# ML estimates

* 1L SnSe₂ supported on Nb(110): ML-r2SCAN+rVV10 with HSE06 band edges (remark: this method failed a lab check) electron barrier 0.6 eV
* Sn₃AlPI₈Cl₄ (No. 147): ML-r2SCAN formation energy -0.7 eV per atom